| crystal | symmetry | case | functional | result |
|---|---|---|---|---|
| BaAl3 | R-3m | (11-26) surface | ML-DFT-r2SCAN | work function Φ 2.9 eV |
| TlAc3O6 | Cmcm | - | ML-DFT-r2SCAN | formation energy from the elements -2.9 eV/atom |
| Pd3Sn/Ge (110) | - | - | ML-DFT-r2SCAN | γ_int 0.3 J m⁻² |
| interface between Zn (0001) and Li2CO3 (001) (zabuyelite type) | - | - | ML-r2SCAN+rVV10 with HSE06 band edges | Schottky barrier Φn 3.6 eV |